Machine-learning estimates, not calculations

[ML-predicted r2SCAN] diamond, -1 state of diffusing As interstitials: migration barrier = 4.83 eV